Approximate values from a learned model for possibly hypothetical materials (not simulated directly).

ZrSi2(001) on a tetragonal ZrO2(001) substrate / ML-r2SCAN+rVV10 with HSE06 band edges (remark: this method failed a lab check) / electron Schottky barrier 1.01 eV
Im-3m Na(110) on P21/m Bi2In4S9(100) / ML-r2SCAN+rVV10 with HSE06 band edges (remark: this method failed a lab check) / electron Schottky barrier -0.09 eV
hexagonal C(0001) on a cubic CdSe(110) substrate / ML-r2SCAN+rVV10 with HSE06 band edges (remark: this method failed a lab check) / electron Schottky barrier -0.03 eV
LiPd(0001) on an orthorhombic BiVO4(010) substrate / ML-r2SCAN+rVV10 with HSE06 band edges (remark: this method failed a lab check) / electron Schottky barrier 0.32 eV
Pt2Ge(10-10) on a cubic LaAlO3(110) substrate / ML-r2SCAN+rVV10 with HSE06 band edges (remark: this method failed a lab check) / electron Schottky barrier 1.63 eV
Ti(0001) on a ZnSnO3(11-20) substrate / ML-r2SCAN+rVV10 with HSE06 band edges (remark: this method failed a lab check) / electron Schottky barrier -0.39 eV
PrH2(110) on a HfSe3(10-1) substrate, coincidence cell 2 / ML-r2SCAN+rVV10 with HSE06 band edges (remark: this method failed a lab check; 4f levels left out) / electron Schottky barrier 0.40 eV
TaB2(10-11) on a ZnCr2O4(100) substrate / ML-r2SCAN+rVV10 with HSE06 band edges (remark: this method failed a lab check) / electron Schottky barrier 2.04 eV